# Machine-learning estimates for real and hypothetical materials (not calculations)

ML-r2SCAN run on MgV₇N₈ [Fm3̄m], (100) slab finished: H adsorption energy (r2SCAN) = -0.1 eV